Output of a DFT surrogate for materials that may not exist (not calculations):

We ran ML-r2SCAN + SOC on the strontium indium gallium nitride Sr<sub>12</sub>In<sub>3</sub>Ga<sub>3</sub>N<sub>14</sub> (P-1) and found that its valence-band spin-splitting coefficient α is 0.0000 eV Å.
When the thallium samarium holmium sulfide Tl<sub>3</sub>Sm<sub>2</sub>HoS<sub>6</sub> (C2/m) is calculated with ML-r2SCAN + SOC, the valence-band spin-splitting coefficient α is 0.0000 eV Å.
When Cs2PdBr4Cl2 (I4/mmm) is calculated with ML-r2SCAN + SOC, the valence-band spin-splitting coefficient α is 0.0000 eV Å.
When the rubidium lithium rhenium oxide RbLiRe<sub>2</sub>O<sub>8</sub> (P-3m1) is calculated with ML-r2SCAN + SOC, the valence-band spin-splitting coefficient α is 0.0000 eV Å.
When Tl5Ag5Po3Se2 (P4/m) is calculated with ML-r2SCAN + SOC, the valence-band spin-splitting coefficient α is 0.0000 eV Å.
We ran ML-r2SCAN + SOC on Tl3WO3F3 (Cc) and found that its valence-band spin-splitting coefficient α is 0.0788 eV Å.
When Al2Ta3O8S2 (Pnnm) is calculated with ML-r2SCAN + SOC, the valence-band spin-splitting coefficient α is 0.0000 eV Å.
We ran ML-r2SCAN + SOC on CsNb3O6(SO3)2 (Pbcm) and found that its valence-band spin-splitting coefficient α is 0.0000 eV Å.
When Rb<sub>6</sub>Te<sub>2</sub>S (C2/m) is calculated with ML-r2SCAN + SOC, the valence-band spin-splitting coefficient α is 0.0000 eV Å.
When Cs2KScI6 (R-3m, #166) is calculated with ML-r2SCAN + SOC, the valence-band spin-splitting coefficient α is 0.0000 eV Å.
We ran ML-r2SCAN + SOC on Rb5OICl2 (P-1) and found that its valence-band spin-splitting coefficient α is 0.0000 eV Å.
When SiAs4Se8 (C222) is calculated with ML-r2SCAN + SOC, the valence-band spin-splitting coefficient α is 0.2261 eV Å.
We ran ML-r2SCAN + SOC on Rb2NaNbTe4 (I-42m, #121) and found that its valence-band spin-splitting coefficient α is 0.1001 eV Å.
When Cs2SbRhS2O10 (Cmce) is calculated with ML-r2SCAN + SOC, the valence-band spin-splitting coefficient α is 0.0000 eV Å.
When CuH<sub>12</sub>C<sub>12</sub>O<sub>6</sub> (P321) is calculated with ML-r2SCAN + SOC, the valence-band spin-splitting coefficient α is 0.0092 eV Å.
When KNaS<sub>2</sub>O<sub>7</sub> (P-1) is calculated with ML-r2SCAN + SOC, the valence-band spin-splitting coefficient α is 0.0000 eV Å.
When calcium lanthanum sulfide (Cmcm) is calculated with ML-r2SCAN + SOC, the valence-band spin-splitting coefficient α is 0.0000 eV Å.
When C<sub>18</sub>H<sub>10</sub>FeN<sub>4</sub> (P-1) is calculated with ML-r2SCAN + SOC, the valence-band spin-splitting coefficient α is 0.0000 eV Å.
We ran ML-r2SCAN + SOC on CsHS2O7 (C2/c) and found that its valence-band spin-splitting coefficient α is 0.0000 eV Å.
When CaYO<sub>2</sub>Br (C2/m) is calculated with ML-r2SCAN + SOC, the valence-band spin-splitting coefficient α is 0.0000 eV Å.
When Na<sub>9</sub>Lu<sub>4</sub>V<sub>3</sub>S<sub>3</sub>Cl<sub>8</sub>O<sub>11</sub> (R-3c) is calculated with ML-r2SCAN + SOC, the valence-band spin-splitting coefficient α is 0.0000 eV Å.
When C<sub>14</sub>H<sub>6</sub>BiBrS<sub>2</sub>O<sub>4</sub> (P-1) is calculated with ML-r2SCAN + SOC, the valence-band spin-splitting coefficient α is 0.0000 eV Å.
When the strontium calcium zinc fluoride SrCaZnF<sub>6</sub> (P-31c) is calculated with ML-r2SCAN + SOC, the valence-band spin-splitting coefficient α is 0.0000 eV Å.
We ran ML-r2SCAN + SOC on RbScP<sub>2</sub>O<sub>7</sub> (P2<sub>1</sub>) and found that its valence-band spin-splitting coefficient α is 0.0660 eV Å.
We ran ML-r2SCAN + SOC on K<sub>5</sub>CdPoSbH<sub>2</sub> (I4/mmm) and found that its valence-band spin-splitting coefficient α is 0.0000 eV Å.
We ran ML-r2SCAN + SOC on the tungsten tin chloride WSn<sub>2</sub>Cl<sub>8</sub> (C2/m) and found that its valence-band spin-splitting coefficient α is 0.0000 eV Å.
We ran ML-r2SCAN + SOC on yttrium indium oxide (R-3) and found that its valence-band spin-splitting coefficient α is 0.0000 eV Å.
We ran ML-r2SCAN + SOC on Sr8RhPa3F44 (P1) and found that its valence-band spin-splitting coefficient α is 0.0776 eV Å.
When C14H20ClIrSe2S (P-1) is calculated with ML-r2SCAN + SOC, the valence-band spin-splitting coefficient α is 0.0000 eV Å.
When magnesium metaphosphate (C2/c) is calculated with ML-r2SCAN + SOC, the valence-band spin-splitting coefficient α is 0.0000 eV Å.
We ran ML-r2SCAN + SOC on KRbZr<sub>2</sub>Se<sub>4</sub>F<sub>2</sub> (P2<sub>1</sub>/m) and found that its valence-band spin-splitting coefficient α is 0.0000 eV Å.
We ran ML-r2SCAN + SOC on RbCsF2 (R-3m) and found that its valence-band spin-splitting coefficient α is 0.0000 eV Å.